## Cmcm ZrTe$_5$(021)/R$\bar{3}$m CuAlO$_2$(01$\bar{1}$2) interface
ML-r²SCAN+rVV10 with HSE06 band edges results
remark: this method failed a lab check
electron barrier: 2.10 eV